Neural-network predictions for real and hypothetical materials (not simulated directly)

We ran ML-r2SCAN meta-GGA on tungsten in aluminum at 400 K and found that its ΔG_seg at grain boundaries is -0.37 eV.